Values estimated by a neural network

Calculations on NaLiAl2Te4 (space group Pc) with ML-r2SCAN+rVV10 yield a Tr(κL)/3 of the isotopically pure material at 300 K (BTE, r2SCAN functional) of 1.50 W/m·K.
Calculations on AgBaTe2 (space group P2_1/c) with ML-r2SCAN yield an electron effective mass m* of 0.47 mₑ.
Calculations on NiYCaF7 (space group Pmn2_1) with ML-r2SCAN+U yield a formation energy of -3.70 eV atom⁻¹.
With ML-r2SCAN+rVV10, we obtain for Cd4SSe3 (space group P-43m) a mean linear CTE at 300 K of 3.5 ×10⁻⁶ K⁻¹.
With ML-r2SCAN+rVV10 with HSE06 band edges, we obtain for the ZrB2 (10-11)/BaCu2S2 (001) interface (remark: this method failed a lab check) an n-type Schottky barrier of 1.28 eV.
Calculations on TiZr5N4 (space group Cm) with ML-r2SCAN yield a compression modulus of 197 GPa.
Calculations on ScFe2 (11-20) (space group P-3m1) with ML-r2SCAN yield an electron work function of 3.86 eV.
Calculations on F on Se's site in Tl4Si4Se3S7 (space group Pm) with ML-r2SCAN+rVV10 with HSE06 band edges (remark: further charges may be stable) yield an E(0/−1) - E_VBM of 2.03 eV.